# Output of a DFT surrogate for known or invented materials

ML-RPBE run on Li3Ge3As2 in Cmcm, (110) surface finished: E_ads(H) from RPBE = 0.0 eV
ML-r²SCAN on a learned potential's paths run on O12 Si2 Sn3 Y2 in P3m1, no. 156, vacancy-mediated Y self-diffusion, ion charge: 3, path: the easiest finished: diffusion barrier = 3.0 eV